Estimates from a network trained on simulations.

Formula & Theory & Remark & Work of separation [J/m²] \\
\hline
V (110) in contact with YOF (0001) (rhombohedral oxyfluoride structure) & ML-r2SCAN+rVV10 & this method failed a lab check & 0.69 \\
CuAu (101) in contact with HfO$_2$ (210) (polar orthorhombic hafnia structure) & ML-r2SCAN+rVV10 & this method failed a lab check & 1.07 \\